Rough figures, taken from calculations and perturbed at random

Within approximate HSE06, a missing O atom beside a C atom occupying an O site in α-Al2O3 is found to have a binding energy of the complex formed via C_O(-1) + v_O(+1) → C_O–v_O(0) of 1.16 eV.